| Formula | Symmetry | Theory | Free-carrier plasma frequency [eV] |
|---|---|---|---|
| HoPdSn | P-62m | ML-r2SCAN | 3.15 |
| CuGePt$_5$Rh | P-6m2 | ML-r2SCAN | 4.42 |
| Nb2Pt4AlGe3 | P-4m2 | ML-r2SCAN | 2.98 |
| La$_2$AgZn$_2$ | C2/m | ML-r2SCAN | 2.62 |